AuNi3 (#129) was studied in ML-r2SCAN, quasi-harmonic to first order, where its mean linear thermal expansion at 300 K by r2SCAN equals 13.7 10⁻⁶/K.

CuLa2Pt2 (#71) was studied in ML-r2SCAN, where its shear modulus equals 22.1 GPa.